Surrogate-model predictions

## polar orthorhombic HfO2, Be on Hf's site next to C on Hf's site
ML-predicted HSE06 results
binding energy of the pair in charge state +3: 1.5 eV

## 4H-SiC, Al occupying one Si site immediately neighbouring the Sc_C substitutional defect
estimated HSE06 results
neutral-state association energy: 1.98 eV

## ZrO2, Re_Zr with a neighbouring V_Zr carrying total charge -1, monoclinic
ML-estimated r2SCAN results
kinetic barrier to long-range diffusion: 3.23 eV

## wurtzite GaN, first-neighbour pair formed by an interstitial Cl atom and the F_i defect
ML-estimated HSE06 results
binding energy associated with Cl_i(+1) + F_i(-1) → Cl_i–F_i(0): 1.3 eV

## silicon, Hf on Si's site next to interstitial Ni
ML-predicted HSE06 results
remark: shallow levels aren't counted
transition level above valence band (+1/0): 0.2 eV